Rough figures, taken from calculations and perturbed at random

Task: estimate the approximate HSE result for an In monovacancy complexed with Sn substituting for In (V$_{\mathrm{In}}$–Sn$_{\mathrm{In}}$) in InGaZnO$_4$ (P2/m, monoclinic) (an ordered alloy) (remark: Sn_In–v_In(+2) can rearrange into a lower defect; the host may rearrange around Sn_In–v_In(+2); a lower state of Sn_In–v_In(+2) may be missing; the host may rearrange around v_In(0)).
Answer: binding energy (positive if they attract) (Fermi level at the valence band's top) 0.51 eV

Q: What does approximate HSE give for a vacancy of Al next to a vacancy of O in theta-Al2O3 (C2/m)?
A: The binding energy (positive if they attract) (v_Al(-2) + v_O(+2) → v_Al–v_O(0)) is 3.69 eV.

Task: estimate the approximate HSE result for Zr substituting for Hf complexed with S substituting for O (Zr$_{\mathrm{Hf}}$–S$_{\mathrm{O}}$) in monoclinic HfO$_2$ (remark: S_O–Zr_Hf(+6) has rearranged away from the named sites; S_O–Zr_Hf(+6) may not be converged; S_O(+8) may not be converged).
Answer: binding energy (positive if they attract) (Fermi level at the host's own trapped hole's level) -0.88 eV

Q: What does approximate HSE give for Cd on Ga's site next to Li on Ga's site in wurtzite GaN (P63mc)?
A: The binding energy (positive if they attract) (Cd_Ga(-1) + Li_Ga(-1) → Cd_Ga–Li_Ga(-2)) is -0.17 eV.

Q: What does approximate HSE give for F on O's site next to Si on In's site in bixbyite In2O3 (Ia-3)?
A: The binding energy (positive if they attract) (F_O(+1) + Si_In(+1) → F_O–Si_In(+2)) is 0.49 eV.

Task: estimate the approximate HSE result for Sr substituting for Zr complexed with N substituting for O (Sr$_{\mathrm{Zr}}$–N$_{\mathrm{O}}$) in baddeleyite (ZrO$_2$).
Answer: binding energy (positive if they attract) (N_O(+4) + Sr_Zr(-1) → N_O–Sr_Zr(+3)) 2.52 eV

Task: estimate the approximate HSE result for the H interstitial complexed with Y substituting for Al (H$_{\mathrm{i}}$–Y$_{\mathrm{Al}}$) in AlN.
Answer: binding energy (positive if they attract) (Fermi level at the valence band's top) 0.54 eV

Task: estimate the approximate HSE result for Ge substituting for Si complexed with Ge substituting for Si (Ge$_{\mathrm{Si}}$–Ge$_{\mathrm{Si}}$) in 4H-SiC.
Answer: binding energy (positive if they attract) (Ge_Si(0) + Ge_Si(0) → Ge_Si–Ge_Si(0)) -0.1 eV

Task: estimate the approximate HSE result for an O monovacancy complexed with F substituting for O (V$_{\mathrm{O}}$–F$_{\mathrm{O}}$) in MgO.
Answer: binding energy (positive if they attract) (Fermi level at the conduction band's bottom) -0.07 eV